Estimates from a network trained on simulations for materials that may not exist (not first-principles results):

Formula  Method  Remark  Result
tetragonal RbAgO (110) deposited on tetragonal CuGaS$_{2}$ (101)  ML-r2SCAN+rVV10  this method failed a lab check  work of separation 0.61 J/m²
N in Ta at 650 K  ML-DFT-r2SCAN  -  free energy of segregation to grain boundaries -1.28 eV